Estimates for ideal, clean interfaces

| Crystal | Functional | Work of separation per unit area [J m-2] |
|---|---|---|
| tetragonal InGaSb<sub>2</sub>(001) [zincblende (100)]/hexagonal SrCuAs(10-10) junction | ML-r2SCAN+rVV10 | 1.02 |